Approximate values from a learned model for known or invented materials

- InₓGa₁₋ₓSb (x = 0.3125)/InₓAl₁₋ₓAs (x = 0.875) interface (substrate: AlSb(110)): ML-HSE06 + spin-orbit coupling (remark: this method failed a lab check) hole barrier from the first layer into the second 0.67 eV
- manganese(II) nitride in No. 167: ML-r²SCAN bulk modulus 128 GPa
- zirconium in No. 194, dilute-limit V incorporation: ML-r²SCAN heat of solution from its element 0.63 eV
- PdCoSb in P63/mmc, (10-10) surface: ML-r²SCAN+rVV10 work function 4.75 eV